formula  symmetry  theory  incompressibility [GPa]
Al1 Co3 In2 Ru6 Y7  P-62m  ML-r2SCAN meta-GGA  112
F6 Ga1 Ir1 Li2  Pnnm  ML-r2SCAN+D4  63
Cu1 Nb2 S4 Te4 Zr2  P-42m  ML-r2SCAN meta-GGA  29.0
UZr2C3  P-3m1  ML-r2SCAN meta-GGA  206
ReIr3Pt2  I-4m2  ML-r2SCAN meta-GGA  341
Y2BiO2  I4/mmm  ML-r2SCAN meta-GGA  76
Ag3 La1 Ni1 Pd2 Y2  I4/mmm  ML-r2SCAN meta-GGA  88
Nb4 O5 Ti1  R-3m  ML-DFT (PBEsol)  261
Ti2 W1 Zn1  P4/mmm  ML-r2SCAN meta-GGA  151
Ir3 Mn11 Pt9  P6/mmm  ML-r2SCAN meta-GGA  182
O9 Te3  R3  ML-r2SCAN+rVV10  83
La2RhAu3Al4  R3m  ML-r2SCAN meta-GGA  102
K<sub>3</sub>Rh(Sn<sub>2</sub>O<sub>4</sub>)<sub>2</sub>Cl<sub>2</sub>·4H<sub>2</sub>O  C2/m  ML-r2SCAN meta-GGA  27.8
Co1 Ga3 O6  Pmn2<sub>1</sub>  ML-r2SCAN meta-GGA  221
Li7Zr2Al8Cr5  P-3m1  ML-r2SCAN meta-GGA  63
Au3 Ni5  C2/c  ML-DFT (PBEsol)  196
LaNi2In  Pmma  ML-r2SCAN meta-GGA  80
Mg4 O11 Sc1 Y1 Zn4  C2  ML-r2SCAN+U  153
ordered SrSi<sub>0.5</sub>Ge<sub>0.5</sub>As<sub>2</sub>O<sub>8</sub>  C2/m  ML-r2SCAN meta-GGA  94
ZrCo4Ga2  P42/mnm  ML-r2SCAN meta-GGA  154
Si2BiSnC  P4/mmm  ML-r2SCAN meta-GGA  90
Co1 Cr2 Fe7 Ni2 Ta4  P2<sub>1</sub>/m  ML-r2SCAN meta-GGA  188
Ba3 O7 Pu2  I4/mmm  ML-r2SCAN meta-GGA  108
Cs7Ba3LaTe8  P1  ML-r2SCAN+rVV10  17.1
ordered Na<sub>2.625</sub>Li<sub>0.375</sub>Al<sub>0.875</sub>In<sub>0.125</sub>Se<sub>3</sub>  F-43m  ML-r2SCAN meta-GGA  27.7
Mg1 O6 Rb1 W1 Y1  P4<sub>2</sub>/mmc  ML-r2SCAN+rVV10  141
Bi1 F6 Pd3 Pt2  Pmmm  ML-DFT (PBEsol)  81
ScHf2Mn  I4/mmm  ML-r2SCAN meta-GGA  82
Ca3Rh2Bi4  C2/m  ML-r2SCAN+rVV10  51.8
As1 Sc5 Se5  C2/m  ML-r2SCAN meta-GGA  74
Ca3 Pd1 Si4 Sr2  P-4m2  ML-r2SCAN meta-GGA  48.2
Ge2 N8 Ti9  P-3m1  ML-r2SCAN meta-GGA  242